Predictions of a model fitted to DFT for materials that may not exist (not simulated directly).

ML-HSE06 gives Sr6Ga2O8(NH2)F (space group C2) an estimated band gap E<sub>g</sub> of 4.98 eV.
ML-HSE06 predicts that MgRh<sub>2</sub>SnO<sub>6</sub> (space group No. 146) has an estimated band gap E<sub>g</sub> of 3.01 eV.
ML-HSE06 gives CoFeO<sub>2</sub>(OH)<sub>2</sub> (space group No. 12) an estimated band gap E<sub>g</sub> of 2.88 eV.
ML-HSE06 predicts that K<sub>8</sub>Cd<sub>4</sub>I<sub>7</sub>BrF<sub>8</sub> (space group No. 26) has an estimated band gap E<sub>g</sub> of 3.53 eV.
ML-HSE06 predicts that Fr<sub>4</sub>Rb<sub>5</sub>I<sub>2</sub>Cl<sub>7</sub> (space group No. 166) has an estimated band gap E<sub>g</sub> of 4.86 eV.
ML-HSE06 gives MgSeO<sub>4</sub> (space group No. 30) an estimated band gap E<sub>g</sub> of 4.36 eV.
ML-HSE06 predicts that LaAlOSe<sub>2</sub> (space group No. 29) has an estimated band gap E<sub>g</sub> of 2.85 eV.
ML-HSE06 gives Ni<sub>5</sub>Rh<sub>3</sub>Se<sub>12</sub> (space group No. 38) an estimated band gap E<sub>g</sub> of 0.00 eV.
ML-HSE06 gives Eu3TmRu4O14 (space group R-3c) (remark: 4f levels left out) an estimated band gap E<sub>g</sub> of 0.22 eV.
ML-HSE06 gives LiGaSiO<sub>4</sub> (space group No. 74) an estimated band gap E<sub>g</sub> of 6.31 eV.
ML-DD-r²SCANH with spin-orbit coupling predicts that Hf<sub>5</sub>ThZrO<sub>14</sub> (space group No. 71) has an estimated band gap E<sub>g</sub> of 6.24 eV.
ML-HSE06 gives Ba4AlAsO8 (space group Pc) an estimated band gap E<sub>g</sub> of 5.01 eV.